Estimates for ideal, clean interfaces

tetragonal iron platinum (100) grown on cubic lithium selenide (111) by surrogate r2SCAN+rVV10 (remark: this method failed a lab check: work of separation) -> work of separation W_sep 1.53 J m-2
D022 NbGa3(101) grown on hexagonal palladium silicide (11-21) by surrogate r2SCAN+rVV10 -> work of separation W_sep 3.13 J m-2
tetragonal dinickel boride (211) grown on orthorhombic dinickel germanide (100) by surrogate r2SCAN+rVV10 -> work of separation W_sep 3.6 J m-2
P63/mmc Ho(10-10) on Pnma NiSi(111) by surrogate r2SCAN+rVV10 -> work of separation W_sep 3.76 J m-2
tetragonal Nb3Si(100) grown on cubic beryllium sulfide (110) by surrogate r2SCAN+rVV10 (remark: this method failed a lab check: work of separation) -> work of separation W_sep 1.46 J m-2
I41/amd Sn(100) on F-43m CdSe(100) by surrogate r2SCAN+rVV10 (remark: this method failed a lab check: work of separation) -> work of separation W_sep 0.57 J m-2
orthorhombic hafnium pentatelluride (010) grown on cubic zinc selenide (111)A by surrogate r2SCAN+rVV10 (remark: this method failed a lab check: work of separation) -> work of separation W_sep 0.28 J m-2
hexagonal SrAg5(0001) grown on antiperovskite Ti3InN(100) by surrogate r2SCAN+rVV10 -> work of separation W_sep 1.98 J m-2
rhombohedral sodium nitrate (0001) grown on rhombohedral indium fluoride (0001) by surrogate r2SCAN+rVV10 -> work of separation W_sep 0.4 J m-2
cubic V3Sb(100) grown on orthorhombic titanium digermanide (111) by surrogate r2SCAN+rVV10 -> work of separation W_sep 3.34 J m-2
hexagonal titanium diboride (0001) grown on cubic lithium chloride (100) by surrogate r2SCAN+rVV10 (remark: this method failed a lab check: work of separation) -> work of separation W_sep 0.88 J m-2
cubic Mo3Ge(100) grown on rhombohedral trinickel diselenide (11-20) by surrogate r2SCAN+rVV10 -> work of separation W_sep 4.46 J m-2
hexagonal aluminum diboride (10-11) grown on cubic scandium trialuminide (100) by surrogate r2SCAN+rVV10 -> work of separation W_sep 2.34 J m-2
film of calcium(001) on rock salt-type tantalum nitride (001) by surrogate r2SCAN+rVV10 (remark: this method has passed no lab check, and failed one on pairs that react) -> work of separation W_sep 1.46 J m-2
P21/c LaTaO4(100) on P63mc ZnO(11-20) by surrogate r2SCAN+rVV10 -> work of separation W_sep 1.05 J m-2
tetragonal ditantalum silicide (112) grown on cubic zirconium dodecaboride (111) by surrogate r2SCAN+rVV10 -> work of separation W_sep 5.22 J m-2
tetragonal niobium arsenide (103) grown on monoclinic titanium trisulfide (001) by surrogate r2SCAN+rVV10 (remark: this method failed a lab check: work of separation) -> work of separation W_sep 0.76 J m-2
Pm-3n Nb3Te(111) on Pnma InSbS3(001) by surrogate r2SCAN+rVV10 (remark: this method failed a lab check: work of separation) -> work of separation W_sep 2.66 J m-2
orthorhombic Pd3Te2(010) grown on tetragonal zinc phosphide (001) by surrogate r2SCAN+rVV10 (remark: this method failed a lab check: work of separation) -> work of separation W_sep 1.51 J m-2
cubic calcium(111) grown on orthorhombic SrGd2O4(001) by surrogate r2SCAN+rVV10 (remark: this method failed a lab check: work of separation) -> work of separation W_sep 1.33 J m-2
rock-salt holmium monosulfide (100) grown on tetragonal bismuth oxyiodide (001) by surrogate r2SCAN+rVV10 (remark: this method failed a lab check: work of separation) -> work of separation W_sep 0.9 J m-2
tetragonal Ta5Ge3(110) grown on B2 YAg(110) by surrogate r2SCAN+rVV10 -> work of separation W_sep 3 J m-2
cubic yttrium hexaboride (111) grown on cubic silicon(111) by surrogate r2SCAN+rVV10 (remark: this method failed a lab check: work of separation) -> work of separation W_sep 2.06 J m-2
Fe(110) on Al-ended Ta2AlC(0001) (211 MAX structure) by surrogate r2SCAN+rVV10 (remark: this method has passed no lab check, and failed one on pairs that react) -> work of separation W_sep 3.74 J m-2